1. Na₂ZnSi₃O₈ (No. 4): ML-r²SCAN low-frequency dielectric constant 5.90
2. HoSF (Pnma): ML-r²SCAN low-frequency dielectric constant 12.9
3. Ba6AsP3 (R3): ML-r2SCAN and r2SCAN+rVV10 low-frequency dielectric constant 13.5
4. Ba₂SnGeO₆ (No. 225): ML-r²SCAN low-frequency dielectric constant 19.8
5. nickel gallium sulfide (No. 5): ML-r²SCAN low-frequency dielectric constant 9.4
6. K₄PbU₃O₁₂ (No. 229): ML-r²SCAN low-frequency dielectric constant 21.7
7. magnesium chromite (No. 62): ML-r2SCAN+U and HSE06 low-frequency dielectric constant 15.1
8. La4Mn2NiPtO12 (R-3): ML-r2SCAN+U, with HSE06's ε∞ low-frequency dielectric constant 26.1